Surrogate-model predictions

With ML-estimated HSE06, we obtain for a complex of a Cd_Ga substitution and a Mn_i interstitial in wurtzite GaN (space group P63mc) a binding energy (positive if they attract) (Fermi level at mid-gap) of 1.48 eV.